ML estimates for possibly hypothetical materials (not first-principles results):

At the ML-r2SCAN+rVV10 with HSE06 band edges level, a SiTe2(0001) [P-3m1] contact to NaHF2(01-12) [R-3m] (remark: this method failed a lab check) shows a barrier height ΦBn of 4.55 eV.
At the ML-PBEsol level, KNiP3O9 (P-6c2) shows a bulk elastic modulus of 58 GPa.